Output of a DFT surrogate for possibly hypothetical materials.

According to ML-DFT (r2SCAN), MgZnGa4Co12Au4 [Immm] has an interband ε2 (1.5 eV) of 25.3. At the ML-r²SCAN+rVV10 level, the (221) surface of CsBr [Pm-3m] shows a filled surface states above valence top of 0.252 eV. At the ML-r²SCAN+rVV10 level, melt-quenched amorphous Ge–Te–Se (35 at.% Ge, 60 at.% Te and 5 at.% Se) (remark: a learned potential made the glass) shows a mean coordination of 2.7. At the ML-r²SCAN+SOC level, Sc2Ga5CuS11 [I-4] shows a r2SCAN gap with the coupling of 1.82 eV. According to ML-DFT (r2SCAN), Na3Sb2P3S12 [P21/c] has a volume of 24.4 Å³ per atom. At the ML-DFT (r2SCAN) level, SrPdCoAl2 [P4/nmm] shows a resistivity times mean free path of 20.0 ×10⁻¹⁶ Ω m². At the ML-DFT (r2SCAN) level, Ca2Nb2AsSi [R32] shows an interband ε2 (0.75 eV) of 17.9. At the ML-r²SCAN+SOC level, Ac2(SO4)3 [Pnc2] shows a conduction spin splitting of 0.0 meV. At the ML-DFT (r2SCAN) level, Pd3IrSn3 [C2/m] shows a states at Fermi level with spin-orbit coupling of 0.380 per eV per atom. At the ML-r²SCAN+rVV10 level, NbGeAs [P4/nmm] shows a density of 7.87 g/cm³. At the ML-DFT (r2SCAN) level, LaScMoO6 [P-31c] shows an electron density of states mass of 4.7 m_e. At the ML-r²SCAN+rVV10 level, K5Bi9P6O16 [Pmmn] shows an estimated least direct gap of 1.43 eV. At the ML-r²SCAN+rVV10 level, C12H9NdN2O8 [Cc] shows a transverse sound speed of 2.37 km/s. At the ML-r²SCAN shifted to the HSE06 gap level, GdSc2SbO7 [Cmcm] shows a birefringence at 589 nm of 0.032. At the ML-DFT (r2SCAN) level, La3S2 [R-3m] shows an interband ε2 (5 eV) of 4.50. According to ML-DFT (r2SCAN), a-Fe–Zr–B–P (62 at.% Fe, 11 at.% Zr, 8 at.% B and 19 at.% P) (remark: a learned potential made the glass) has a mean coordination of 11.7. According to ML-DFT (r2SCAN), ZrPSe [Immm] has a reflectance (dip in reflectance) of 37.0 %. At the ML-r²SCAN shifted to the HSE06 gap+SOC level, TlPaGe2O8 [I-4m2] shows a refractive index at long wavelengths of 2.08. At the ML-DFT (r2SCAN) level, HfV2Al4 [I4/mmm] shows an elastic constant (C66) of 136.0 GPa. According to ML-r²SCAN+rVV10, Sr4GeP4 [P42/nmc] has an estimated least direct gap slope with log volume of 1.38 eV. According to ML-r²SCAN+U, the (001) face of CaCrF5 [C2/c] has a tensile surface stress averaged over directions of 0.31 N/m. At the ML-DFT (r2SCAN) level, Sc6CdRu6Rh7 [Cmc21] shows an interband ε2 (1.25 eV) of 43.5. According to ML-r²SCAN with HSE06 band edges, Mg at the Ga position in Er4Zn2GaAgS10 [C2221] (defect formation energy minimized over growth conditions) (remark: further charges may be stable) has a formation energy with Fermi level at valence band top (charge 0) of 1.22 eV. At the ML-DFT (r2SCAN) level, CrPt4 [Im-3m] shows an interband ε2 (2 eV) of 21.3. According to ML-DFT (r2SCAN), EuPd3S4 [Pm-3n] has a least unscreened plasma energy over polarisations of 1.64 eV. According to ML-r²SCAN+rVV10 and r²SCAN, Ba2Se3S [P1] has a highest polar longitudinal frequency of 340 cm-1. At the ML-DFT (r2SCAN) level, SrTh3O4F6 [Fm-3m] shows a Debye temperature of the mean phonon frequency of 517 K. At the ML-r²SCAN+rVV10 and r²SCAN level, Mg2Ga2Se3Te2 [P-3m1] shows a highest polar longitudinal frequency of 328 cm-1. At the ML-DFT (r2SCAN) level, Sc3Ti6Zn4Sn12Pd3 [I4/mmm] shows a wavelength (dip in reflectance) of 461 nm. At the ML-r²SCAN+rVV10 with HSE06 band edges level, cubic Y2Ti2O7(110)/monoclinic B4C(010) shows a conduction offset (film less substrate) of -1.91 eV. According to ML-r²SCAN+rVV10 and PBEsol, CsCrTe4 [P4/nbm] has a reflectance below the gap of 0.304. At the ML-r²SCAN+rVV10 with HSE06 band edges level, rhombohedral GeTe(11-20)/tetragonal ZnCN2(110) shows a conduction offset (film less substrate) of -1.99 eV.